Estimated by a model fitted to DFT

[ML-estimated HSE06] 4H-SiC, Mg atom occupying a Si site beside a F atom occupying a Si site: binding energy for F_Si(+1) + Mg_Si(-1) → F_Si–Mg_Si(0) = 2.25 eV
[ML-predicted HSE06] monoclinic HfO2, lithium interstitial next to a lithium atom at an interstitial site: complex binding energy for total charge 0 = 0.75 eV
[surrogate r2SCAN] monoclinic ZrO2, +2 state of Zn_i: energy barrier for diffusion (excluding formation) = 2.22 eV